Estimated by a model fitted to DFT

ML-estimated r2SCAN run on GaP (space group F-43m), interstitial N diffusion, zinc-blende, charge +1 finished: rate-limiting migration barrier = 1.43 eV
surrogate HSE06 run on Al2O3, Te_O + V_O complex with charge 0, θ-phase finished: kinetic barrier to long-range diffusion = 4.33 eV
surrogate HSE06 run on ZnO, Fe_Zn + V_Zn complex carrying total charge 0, wurtzite finished: migration enthalpy = 1.3 eV
ML-estimated r2SCAN run on silicon, Mg_Si–V_Si complex in charge state +2 finished: long-range migration barrier = 1.59 eV
surrogate r2SCAN run on AlN, interstitial As atoms [+3], wurtzite finished: migration enthalpy = 1.7 eV
surrogate HSE06 run on La2O3 (space group P-3m1), I migration by the interstitial mechanism, hexagonal, charge +1 finished: migration barrier = 0.98 eV
ML-HSE06 run on 4H-SiC, -4 state of the Ba_Si–V_Si complex finished: migration energy = 4.12 eV
estimated r2SCAN run on CaF2 (space group Fm-3m), N migration by the interstitial mechanism, fluorite-type, charge +3 finished: migration barrier = 0.92 eV